README: all listed values are machine-learned estimates of what the stated method would give and should not be cited as calculations or measurements. Some random noise has been added.

With the ML-r2SCAN functional, the interfacial dopant segregation energy for the S-on-Si substitution where ScNi2Ga meets Si(001) (remark: an idealized interface) works out to -2.7 eV.
Checked the ML-r2SCAN best-site segregation energy for substitutional Se sitting between the CuGa2 film and the Si(111) surface (remark: an idealized interface) and got -2.0 eV.
In the case of the In-on-Si substitution where TiSi meets SiGe(110) (remark: an idealized interface), the segregation energy (dopant energy at the best interface site minus that inside the semiconductor) from ML-r2SCAN is -1.3 eV.
System: interstitial Mn at the interface of Hf5Ge3 on SiGe(001) (remark: an idealized interface); functional: ML-r2SCAN; energy of segregation (dopant at the optimal interface site minus dopant in the semiconductor): about -2.8 eV.
Result for O at an interstitial site at the buried interface of amorphous Sc0.8Y0.2O1.5-covered Si(001) (remark: an idealized interface; a learned potential made the glass), ML-r2SCAN level, interface segregation energy (lowest-energy interface site minus semiconductor bulk site): about -1.4 eV.
Q: What is the ML-r2SCAN dopant segregation energy (best interface site relative to the semiconductor interior, negative if the interface is preferred) for a single Ru interstitial at the plane of contact between NbIr and SiGe(001) (remark: an idealized interface)? A: -2.6 eV.
ML-r2SCAN | the ErSi/Si(110) interface with Sb on the Si sublattice (remark: an idealized interface) | segregation energy per dopant atom | -0.70 eV
